Estimates, from a fitted model

For each compound: ML-estimated T_m [kelvin]; ML-estimated enthalpy of formation [eV/atom]
Zn0.77Ca0.23O | 1912, -2.11
SrMo2 | 1563, 0.27
La2Ge | 1712, -0.72
CaMg | 990, -0.11
Tl3SbSe3 | 624, -0.35
CoZn2 | 1069, -0.10
GdSc | 1533, -0.12
Co2O3 | 1777, -1.27
Rb3Gd2I9 | 910, -1.64
ZnCuSb | 942, -0.12
LuBr3 (C2/m) | 1193, -2.12
AsNH2 | 399, 0.05
Zn4Ga2Ag2Se3S5 | 1376, -0.78
K3BF6 | 882, -3.15
Mn2O2(SO3) | 1341, -1.92
orthorhombic YCd2InSe5 (Cmc21) | 1274, -1.06
PrCr2 | 1330, 0.15
hexagonal Rh7Si3 (P63mc) | 1768, -0.68
Ta7Fe | 2384, -0.03
tetragonal MnBiGaTe4 (I-42m) | 950, -0.36
CsBiCl4 | 716, -1.49
Sr3Ge0.06Ti0.94FeO6.76 | 1918, -2.99
La0.9Gd0.1O2 | 2232, -3.31
Ca4In21Pd10 (C2/m) | 1082, -0.57